ML-r2SCAN+rVV10 predicts that Mo(110) on LaOBr(001) (matlockite structure) (remark: this method failed a lab check) has an ideal work of separation of 0.61 J/m2.
ML-r2SCAN with HSE06 band edges gives a selenium interstitial in hexagonal In3VSe4 (space group P6_3, #173) (at the allowed chemical potentials that minimize its formation energy) (remark: further charges may be stable) a formation energy with the Fermi level at midgap of 0.91 eV.
ML-DFT (r2SCAN) predicts that a (131)-oriented surface of orthorhombic Ra2PuN3 (space group Cmcm, #63) (from the bulk band edges) has an IP of 2.01 eV.
ML-DFT (PBEsol) gives rhombohedral Th3W4N12 (space group R3, #146) a shear modulus of 86 GPa.
ML-DFT (r2SCAN) gives Zn/Fe site exchange in orthorhombic ZnFeCoGe (space group Cmm2, #35) (charge: 0) an energy cost of swapping two nearby atoms of 0.14 eV.
ML-DFT (r2SCAN) gives PdGe on top of InAlP2(110) an interfacial energy of 0.79 J/m2.
ML-DFT (r2SCAN) predicts that orthorhombic V4AlSnC2 (space group Cmcm, #63) has a Drude plasma frequency of 2.91 eV.
ML-DFT (r2SCAN) predicts that tetragonal Pd9Tl2Sb (space group I4mm, #107) has a formation energy of -0.27 eV/atom.
ML-r2SCAN+rVV10 gives a neutral In vacancy in In4As3P (space group P-43m) (In-rich) an E_form of 3.96 eV.
ML-r2SCAN+rVV10 gives orthorhombic Sr3IrOs2Pt3 (space group Pnma, #62) a predicted bandgap energy of 0.00 eV.
ML-r2SCAN+rVV10 gives amorphous Si59P23Sc18 oxide (remark: a learned potential made the glass) an energy of formation of -2.95 eV/atom.
ML-r2SCAN+U, with HSE06's ε∞ predicts that monoclinic FeGaO3 (space group P2, #3) has a static dielectric constant κ of 16.5.